Predictions of a model fitted to DFT for real and hypothetical materials

Ta(110) on TiC(001) (rock salt structure); ML-r2SCAN+rVV10 (remark: this method failed a lab check); work of separation 3.99 J/m²
anti-CdI2-type Nb₂C(011̄1) covered by Pb(001); ML-r2SCAN+rVV10 (remark: this method failed a lab check); work of separation 1.84 J/m²
Ti-terminated 312 MAX-type Ti₃SiC₂(0001) covered by Pt(111); ML-r2SCAN+rVV10 (remark: this method failed a lab check); work of separation 6.14 J/m²
CuAl2-type Ta₂Si(101) covered by Ba(110); ML-r2SCAN+rVV10 (remark: this method failed a lab check); work of separation 1.96 J/m²